Machine-learning estimates, not calculations

At the surrogate HSE06 level, a nearest-neighbor Al_Hf–Na_Hf pair in monoclinic HfO₂ (P2₁/c, No. 14) shows a complex binding energy (positive if bound) for (Al_Hf–Na_Hf)⁻⁴ formed from Al_Hf⁻¹ + Na_Hf⁻³ of -0.1 eV.
At the estimated HSE06 level, a nearest-neighbor Be_In–K_In pair in bixbyite In₂O₃ shows a complex binding energy (positive if bound) for Fermi energy at the conduction band edge of -0.18 eV.